Values estimated by a neural network for possibly hypothetical materials:

Formula & Space group & System & Theory & Remark & Result \\
\hline
Sc4NiSn(311) surface & C2/m & - & ML-RPBE & - & DFT (RPBE) adsorption energy for H* -1.0 eV \\
SrHPO3·H2O & P2_1/c & - & ML-r²SCAN+rVV10 & - & incompressibility 48 GPa \\
La5Al3C4(10-2) surface & C2/m & - & ML-r²SCAN & - & surface energy γ 0.9 J/m² \\
AlBi3Mo2O12 & Pca2_1 & - & ML-HSE06 & - & estimated band gap Eg 3.4 eV \\
crystalline TaWN2 deposited on amorphous ZrO2 & - & - & ML-r²SCAN & a learned potential made the glass & unrelaxed work of adhesion 1.4 J/m² \\
BaNi2Sn2O7 & I4/mmm & - & ML-HSE06 & - & estimated band gap Eg 3.0 eV \\
NbSi2 on ZnSe(001) & - & - & ML-r²SCAN with HSE06 band edges & this method failed a lab check & ΦBn 1.1 eV \\
Ba2SrZn2Ni6Sn & P-4m2 & - & ML-r²SCAN & - & shear modulus 22 GPa \\
Sc4In3Zr & R-3m & - & ML-r²SCAN & - & shear modulus 36 GPa \\
LaCoZn4 & P-6m2 & - & ML-r²SCAN & - & shear modulus 41 GPa \\
LuTa5C6 & C2/m & - & ML-r²SCAN & - & shear modulus 226 GPa \\
FeBP2F12 & R3m & S replacing F & ML-HSE06 & further charges may be stable & E(0/-1) - E_VBM 3.1 eV \\